Ba8Rh3Au (R-3m), (0001) slab; an ML model of the study of adsorption in HSE06 (starting from r2SCAN+rVV10's structures); HSE06-calculated hydrogen adsorption energy ΔE_H: -0.52 eV
Ni6PtO8 (Fm-3m), neutral missing O atom (v_O), O-rich; ML-r2SCAN+U; E_form: 3.33 eV
Hg(NH2)Br (Pmma); ML-r2SCAN+rVV10; K0: 26.2 GPa
RbHTe (Amm2); ML-r2SCAN; r2SCAN high-frequency relative permittivity: 4.42
Na4ScS5 (I4/mmm), (110) slab; ML-r2SCAN; WF: 4.56 eV
Cr5B3 (112) grown on HgCdO2 (11-1); ML-r2SCAN+rVV10 (remark: this method failed a lab check); ideal work of separation: 3.58 J/m²
Th(CN2)2 (R-3); ML-r2SCAN; εs: 10.1
PtGaP (P21/c); ML-r2SCAN; K0: 138 GPa
Na3Ni2SbO6 (C2/m), (100) slab, from the bulk band edges; ML-r2SCAN; ionisation energy: 4.56 eV
Hf (P63/mmc), dilute Ta solute; ML-r2SCAN; ΔH_sol (elemental solute reference): 0.67 eV
RbMgAuS2 (Cmme); ML-r2SCAN+rVV10; hole effective mass mh*: 0.71 m₀
AcCuSe2 (Pnma), (101) slab; ML-r2SCAN+rVV10; ionisation energy: 4.78 eV